Surrogate-model predictions

ML-HSE06 run on 4H-SiC, N atom at an interstitial site beside Te replacing a C atom (remark: shallow levels aren't counted) finished: E(+1/-1) − E_VBM = 2.81 eV
ML-HSE06 run on rutile GeO2, complex of Cl in place of one O atom and a N atom occupying an O site (remark: shallow levels aren't counted) finished: transition level for +4/+1 relative to the VBM = 0.15 eV
ML-estimated HSE06 run on B1 MgO, Y_Mg substitution paired with an O vacancy finished: binding energy with pair and constituents neutral = 0.91 eV
ML-HSE06 run on β-Si3N4, extra K atom between lattice sites and the N vacancy side by side (remark: shallow levels aren't counted) finished: (+1/0) level measured from the valence band maximum = 1.93 eV
estimated HSE06 run on diamond cubic Si in Fd-3m, interstitial N atom paired with a single Co interstitial at nearest-neighbour distance finished: pair binding energy (Co_i(+1) + N_i(0) → Co_i–N_i(+1)) = 0.89 eV
surrogate HSE06 run on wurtzite GaN, substitutional Cl on the N site immediately neighbouring a vacancy on the Ga sublattice (remark: shallow levels aren't counted) finished: ε(0/-1) referenced to the valence band edge = 1.56 eV
ML-estimated HSE06 run on Hf0.5Zr0.5O2 in hafnia's polar orthorhombic form, with Hf and Zr in alternate (001) planes, nearest-neighbor pair of La substituting for Hf and substitutional B on the Zr sublattice (remark: shallow levels aren't counted) finished: transition level below conduction band (+1/0) = 4.85 eV
ML-HSE06 run on fluorite CeO2, Na_Ce-Cl_i complex finished: pair binding energy (Na_Ce(-1) + Cl_i(+1) → Na_Ce–Cl_i(0)) = 1.55 eV
surrogate HSE06 run on WSe2 in P63/mmc, Cu migration by the interstitial mechanism, bulk 2H, charge +1 finished: migration barrier = 0.48 eV
estimated HSE06 run on zinc-blende InP, vacant P site adjacent to substitutional B on the In site (remark: shallow levels aren't counted) finished: +1/0 thermodynamic level (from VBM) = 1.27 eV
estimated HSE06 run on cuprite Cu2O, substitutional C on the O site and a single Mg atom replacing Cu side by side finished: binding energy of the 0 complex = 1.05 eV
estimated HSE06 run on cubic BN, Ca on B's site next to Sr on B's site (remark: shallow levels aren't counted) finished: transition level above valence band (+1/0) = 1 eV
ML-HSE06 run on wurtzite AlN, Cd_Al-H_i pair (remark: shallow levels aren't counted) finished: thermodynamic +1/0 level above the valence band = 0.21 eV
ML-HSE06 run on baddeleyite (ZrO2), nearest-neighbour configuration of an empty Zr lattice site and Zn substituting for Zr finished: Fermi-level-dependent binding energy at the conduction band's bottom = -0.98 eV
estimated r2SCAN run on monoclinic HfO2, -1 state of N atom at an interstitial site finished: migration barrier = 1.97 eV
estimated HSE06 run on ZnO in P63mc, +2 state of Cr interstitial, wurtzite finished: activation energy for migration = 0.93 eV
estimated HSE06 run on rhombohedral LaAlO3, complex of Ba at an Al site and a N atom at an interstitial site (remark: shallow levels aren't counted) finished: E_C − ε(+2/+1) = 4.15 eV
surrogate HSE06 run on crystalline InGaZnO4, with Ga and Zn ordered in rows, Na on Zn's site next to Y on In's site (remark: shallow levels aren't counted) finished: thermodynamic 0/-1 level above the valence band = 0.46 eV
ML-predicted HSE06 run on bixbyite In2O3, first-neighbour pair formed by interstitial F and B substituting for In finished: pair binding energy (B_In(+1) + F_i(0) → B_In–F_i(+1)) = 0.86 eV
ML-predicted HSE06 run on Al2O3 in R-3c, N interstitial, q = -1, corundum finished: migration barrier = 1.92 eV
estimated HSE06 run on zinc-blende GaAs in F-43m, La on the Ga sublattice and one Si atom in place of a host Ga atom on neighbouring sites finished: binding energy with pair and constituents neutral = 0.13 eV
ML-estimated HSE06 run on zinc-blende GaSb, Al on Ga's site next to Ca on Ga's site finished: complex binding energy with E_F at the valence band's top = 0 eV
estimated HSE06 run on germanium, S substituting for Ge next to an extra, interstitial Li atom finished: charge-conserving binding energy for S_Ge(0) + Li_i(+1) + 2 e⁻ → S_Ge–Li_i(-1) = 0.65 eV
ML-estimated HSE06 run on α-quartz SiO2, single Be interstitial next to the Cu_i defect (remark: shallow levels aren't counted) finished: (+4/+3) level measured from the valence band maximum = 0.5 eV